Estimated by a model fitted to DFT

cubic Cu(100) grown on cubic Co2MnSn(100) was studied in surrogate r²SCAN+rVV10, where its work of separation equals 3.42 J/m².

Within surrogate r²SCAN+rVV10, tetragonal Mo3B2(110) grown on monoclinic InNbO4(110) (remark: this method failed a lab check: work of separation) is found to have a work of separation of 2.39 J/m².

Within surrogate r²SCAN+rVV10, monoclinic ZrMo2O8(20-1) grown on cubic Mg2Ge(111) is found to have a work of separation of 1.14 J/m².

hexagonal Re(0001) grown on rhombohedral Zr3O(0001) was studied in surrogate r²SCAN+rVV10, where its work of separation equals 5.03 J/m².

TaN(10-10) [P-6m2] grown on cubic Ac(111) was studied in surrogate r²SCAN+rVV10, where its work of separation equals 2.49 J/m².

P63/m Nb3S4(10-10) on Pm-3m NbRh3(100) was studied in surrogate r²SCAN+rVV10, where its work of separation equals 2.25 J/m².

Within surrogate r²SCAN+rVV10, trigonal CaZn2As2(0001) grown on cubic Rb2TeCl6(111) is found to have a work of separation of 0.35 J/m².

hexagonal Re(10-11) grown on hexagonal WSe2(0001) was studied in surrogate r²SCAN+rVV10 (remark: this method failed a lab check: work of separation), where its work of separation equals 1.2 J/m².

monoclinic CoGe(001) grown on cubic NaCl(100) was studied in surrogate r²SCAN+rVV10 (remark: this method failed a lab check: work of separation), where its work of separation equals 0.87 J/m².

tetragonal In(001) grown on orthorhombic V6Si5(010) was studied in surrogate r²SCAN+rVV10, where its work of separation equals 2.17 J/m².

Within surrogate r²SCAN+rVV10, orthorhombic Ni3B(010) grown on orthorhombic CrB(111) is found to have a work of separation of 5.1 J/m².

Within surrogate r²SCAN+rVV10, cubic Pt(100) grown on cubic KMgH3(110) (remark: this method failed a lab check: work of separation) is found to have a work of separation of 2.48 J/m².

tetragonal Ti5Te4(110) grown on cubic InAs(110) was studied in surrogate r²SCAN+rVV10 (remark: this method failed a lab check: work of separation), where its work of separation equals 0.48 J/m².

hexagonal NbN(10-11) grown on cubic Co2MnSi(110) was studied in surrogate r²SCAN+rVV10, where its work of separation equals 3.84 J/m².

Within surrogate r²SCAN+rVV10, cubic TmIn3(110) grown on hexagonal Re(0001) is found to have a work of separation of 2.94 J/m².

Within surrogate r²SCAN+rVV10, hexagonal SrAg5(0001) grown on cubic AlAs(110) (remark: this method failed a lab check: work of separation) is found to have a work of separation of 1.28 J/m².

Within surrogate r²SCAN+rVV10, Al3Sc(111) on MoN-terminated MoN(11−20) (remark: this method has passed no lab check, and failed one on pairs that react) is found to have a work of separation of 3.51 J/m².

hexagonal Ru7B3(11-20) grown on hexagonal TaSi2(10-10) was studied in surrogate r²SCAN+rVV10, where its work of separation equals 5.19 J/m².

Pnma PtSi(100) on Fm-3m Li2Te(111) was studied in surrogate r²SCAN+rVV10 (remark: this method failed a lab check: work of separation), where its work of separation equals 0.79 J/m².

Within surrogate r²SCAN+rVV10, tetragonal TiAl(001) grown on cubic Pt(110) is found to have a work of separation of 6.5 J/m².

TiSi2(001) [Fddd] grown on tetragonal PrOI(001) was studied in surrogate r²SCAN+rVV10 (remark: this method failed a lab check: work of separation), where its work of separation equals 0.33 J/m².

Pnma GeS(001) on I-43d Sc4C3(110) was studied in surrogate r²SCAN+rVV10, where its work of separation equals 2.5 J/m².

Within surrogate r²SCAN+rVV10, hexagonal Hf(0001) grown on tetragonal Ba2Nb5O9(001) is found to have a work of separation of 2.52 J/m².

orthorhombic FeAl3Si2(001) grown on cubic LaMg2(100) was studied in surrogate r²SCAN+rVV10, where its work of separation equals 2.99 J/m².